Approximate values: calculated results with some random noise added.

The entry for the largely disordered HfPd/a-HfO2 interface (remark: a learned potential made the glass) records the approximate DFT-r2SCAN unrelaxed Wad as 3.6 J m⁻².
The approximate r²SCAN+rVV10 work per unit area to rigidly separate the interface for the HfSe2 monolayer/HfSiS interface is 0.4 J m⁻².
[approximate DFT-r2SCAN] The unrelaxed Wad for the crystalline HfWN2/a-Al2O3 interface, interfacial oxygen 4.5 nm⁻² (remark: a learned potential made the glass) is about 4.61 J m⁻².
The unrelaxed Wad for crystalline CrNb on amorphous HfO2 with 7 O/nm² between them (remark: a learned potential made the glass), according to approximate DFT-r2SCAN, is about 2.99 J m⁻².
Method: approximate DFT-r2SCAN; property: unrelaxed Wad; structure: the Ti3Ag/a-HfO2 interface (remark: a learned potential made the glass); value: about 2.92 J m⁻².
[approximate DFT-r2SCAN] The unrelaxed Wad for Au3Be on amorphous Al2O3 (remark: a learned potential made the glass) is about 1.40 J m⁻².
Going by approximate r²SCAN+rVV10, the work per unit area to rigidly separate the interface for the MoSe2 monolayer/Pt3Sn(111) interface should be 1.31 J m⁻².
Q: What is the approximate r²SCAN+rVV10 work per unit area to rigidly separate the interface for the α-In2Se3 monolayer (tetrahedral In down)/Al(111) interface? A: about 0.1 J m⁻².
With the approximate DFT-r2SCAN functional, the unrelaxed Wad for the crystalline Cr/a-HfO2 interface, interfacial oxygen 7 nm⁻² (remark: a learned potential made the glass) works out to about 2.71 J m⁻².
Within the approximate DFT-r2SCAN approximation, the unrelaxed Wad for the crystalline MoNb/a-ZrO2 interface, interfacial oxygen 4.5 nm⁻² (remark: a learned potential made the glass) takes the value 2.85 J m⁻².
In the approximate DFT-r2SCAN description of CuPt on amorphous Al2O3 (remark: a learned potential made the glass), the unrelaxed Wad is 1.34 J m⁻².
We report the approximate DFT-r2SCAN unrelaxed Wad for the crystalline Hf3MoN4/a-HfO2 interface, interfacial oxygen 4.5 nm⁻² (remark: a learned potential made the glass) as 5.16 J m⁻².
With the approximate r²SCAN+rVV10 functional, the work per unit area to rigidly separate the interface for the GaS monolayer/Zn(0001) interface works out to about 0.22 J m⁻².
Approximate r²SCAN+rVV10 | the InSe monolayer/Al(100) interface | work per unit area to rigidly separate the interface | 0.47 J m⁻²
